Every entry in this file is a machine-learned estimate of what the listed functional would return, not a calculated or measured result. Some random noise has been added.

The estimated r2SCAN value of the segregation energy per dopant atom for W on Ge(111) with an interstitial Pd atom at the interface (remark: an idealized interface) is -1.70 eV.
If you need the dopant segregation energy (positive if the dopant prefers the semiconductor interior to every interface site) for the Pt interstitial at the interface that Ge(001) forms with TiB2 (AlB2 type) (remark: an idealized interface), estimated r2SCAN gives -2.33 eV.
Next is one Cl atom in an interstitial position at the plane of contact between Zr5Si3 and Ge(110) (remark: an idealized interface), where estimated r2SCAN puts the dopant segregation energy (best interface site relative to the semiconductor interior, negative if the interface is preferred) at about -3.96 eV.
Applied to W (bcc) on SiGe(001) with a single B atom replacing Si at the interface (remark: an idealized interface), estimated r2SCAN gives the best-site segregation energy as -1.4 eV.
For reference, the estimated r2SCAN interfacial segregation energy for a single Pd interstitial at the boundary between SiGe(110) and a film of V3Si (A15) (remark: an idealized interface) is -1.6 eV.
The estimated r2SCAN result for the interfacial segregation energy of interstitial Ru at the buried interface of amorphous Ta0.7Ga0.3O2.2-covered Si(001) (remark: an idealized interface; a learned potential made the glass) is about 0.4 eV.
